# Machine-learning estimates (not first-principles results)

Crystal; Symmetry; Method; Average electron effective mass [m_0]
Li5ScTi2O8; C2; ML-r2SCAN; 2.10
Au1 In2 K1 S4; #147; ML-r2SCAN; 0.31